# Surrogate-model predictions (not simulated directly)

We ran ML-r2SCAN+U on K2NaAlO3 (Cc) and found that its hole mass is 11 m_e.